{"formula": "palladium", "case": "dilute Hf dopant", "xc": "ML-r²SCAN", "enthalpy of dissolution of the solute from its elemental form [eV]": -3.78}
{"formula": "La3O3Sb", "sg": "C2/m, No. 12", "case": "nitrogen replacing oxygen (N_{O}), at the defect's most favorable μ limit", "xc": "ML-r2SCAN with HSE06 band edges", "remark": "further charges may be stable", "defect formation energy at mid-gap [eV]": -0.55}
{"formula": "AlPt3W2", "sg": "I4/m, No. 87", "xc": "ML-r²SCAN", "rigidity modulus [GPa]": 126}
{"formula": "C8H16Ba2O14", "sg": "Ima2, No. 46", "xc": "ML-HSE06", "predicted energy gap [eV]": 6.45}